ML-r²SCAN+rVV10 predicts that Mg2O6Rb3Ta (space group C2/m) has a shear modulus G of 60 GPa.